Properties predicted by machine learning (not first-principles results)

## monolayer antimonene on NiSi2(110)
ML-r2SCAN+rVV10 with HSE06 band edges results
remark: this method failed a lab check
electron barrier: 0.77 eV

## 1L SnS in contact with Rh(100)
ML-r2SCAN+rVV10 with HSE06 band edges results
remark: this method failed a lab check
electron barrier: 0.62 eV

## monolayer MoSSe (S side down) on Rh(111)
ML-r2SCAN+rVV10 with HSE06 band edges results
remark: this method failed a lab check
electron barrier: 0.74 eV

## monolayer PtSe2 on Sc(0001)
ML-r2SCAN+rVV10 with HSE06 band edges results
remark: this method failed a lab check
electron barrier: 1.38 eV

## 1L h-BN in contact with Mo(100)
ML-r2SCAN+rVV10 with HSE06 band edges results
remark: this method failed a lab check
electron barrier: 1.91 eV

## 1L SnSe₂ in contact with Ti₂CCl₂
ML-r2SCAN+rVV10 with HSE06 band edges results
remark: this method failed a lab check
electron barrier: 0.20 eV

## 1L WSSe (Se side down) in contact with NbSe₂
ML-r2SCAN+rVV10 with HSE06 band edges results
remark: this method failed a lab check
electron barrier: 1.97 eV

## 1L MoSe₂ in contact with Zn(0001)
ML-r2SCAN+rVV10 with HSE06 band edges results
remark: this method failed a lab check
electron barrier: 0.57 eV

## 1L SnO in contact with Pt(111)
ML-r2SCAN+rVV10 with HSE06 band edges results
remark: this method failed a lab check
electron barrier: 1.79 eV

## 1L MoSe₂ in contact with ZrTe₂
ML-r2SCAN+rVV10 with HSE06 band edges results
remark: this method failed a lab check
electron barrier: 1.16 eV

## 1L ZrSe₃ in contact with Pd(110)
ML-r2SCAN+rVV10 with HSE06 band edges results
remark: this method failed a lab check
electron barrier: 0.39 eV

## monolayer BiOI on Ga(010)
ML-r2SCAN+rVV10 with HSE06 band edges results
remark: this method failed a lab check
electron barrier: -0.36 eV

## monolayer GaS on Pb(100)
ML-r2SCAN+rVV10 with HSE06 band edges results
remark: this method failed a lab check
electron barrier: 0.48 eV

## 1L antimonene in contact with Ca₂N
ML-r2SCAN+rVV10 with HSE06 band edges results
remark: this method failed a lab check
electron barrier: 0.63 eV

## 1L BiOCl in contact with Fe(110)
ML-r2SCAN+rVV10 with HSE06 band edges results
remark: this method failed a lab check
electron barrier: -0.40 eV

## 1L GaTe in contact with Cd(10-10)
ML-r2SCAN+rVV10 with HSE06 band edges results
remark: this method failed a lab check
electron barrier: 0.53 eV

## monolayer WSSe (S side down) on Cu(100)
ML-r2SCAN+rVV10 with HSE06 band edges results
remark: this method failed a lab check
electron barrier: 0.50 eV

## 1L TiS₃ in contact with TaC(100)
ML-r2SCAN+rVV10 with HSE06 band edges results
remark: this method failed a lab check
electron barrier: 0.10 eV

## 1L PtTe₂ in contact with VS₂
ML-r2SCAN+rVV10 with HSE06 band edges results
remark: this method failed a lab check
electron barrier: 0.91 eV

## 1L MoTe₂ in contact with 1T-TaSe₂
ML-r2SCAN+rVV10 with HSE06 band edges results
remark: this method failed a lab check
electron barrier: 1.08 eV

## 1L SnSe in contact with Au(111)
ML-r2SCAN+rVV10 with HSE06 band edges results
remark: this method failed a lab check
electron barrier: 1.02 eV

## 1L SnSe in contact with Re(0001)
ML-r2SCAN+rVV10 with HSE06 band edges results
remark: this method failed a lab check
electron barrier: 0.73 eV

## monolayer WSe2 on NbS2
ML-r2SCAN+rVV10 with HSE06 band edges results
remark: this method failed a lab check
electron barrier: 1.92 eV

## 1L GaS in contact with Ir(110)
ML-r2SCAN+rVV10 with HSE06 band edges results
remark: this method failed a lab check
electron barrier: 0.93 eV

## 1L ZrSe₂ in contact with Ir(110)
ML-r2SCAN+rVV10 with HSE06 band edges results
remark: this method failed a lab check
electron barrier: 0.48 eV

## 1L α-In₂Se₃ (tetrahedral In down) in contact with Sn(100)
ML-r2SCAN+rVV10 with HSE06 band edges results
remark: this method failed a lab check
electron barrier: 0.28 eV

## 1L PdSe₂ in contact with Fe(110)
ML-r2SCAN+rVV10 with HSE06 band edges results
remark: this method failed a lab check
electron barrier: 1.09 eV

## 1L GaSe in contact with NbSe₂
ML-r2SCAN+rVV10 with HSE06 band edges results
remark: this method failed a lab check
electron barrier: 2.16 eV

## monolayer arsenene on Au(111)
ML-r2SCAN+rVV10 with HSE06 band edges results
remark: this method failed a lab check
electron barrier: 0.71 eV

## monolayer GeS on Sn(101)
ML-r2SCAN+rVV10 with HSE06 band edges results
remark: this method failed a lab check
electron barrier: 1.02 eV

## 1L α-In₂Se₃ (tetrahedral In down) in contact with Mg(0001)
ML-r2SCAN+rVV10 with HSE06 band edges results
remark: this method failed a lab check
electron barrier: 0.07 eV

## 1L WS₂ in contact with NiTe₂
ML-r2SCAN+rVV10 with HSE06 band edges results
remark: this method failed a lab check
electron barrier: 0.84 eV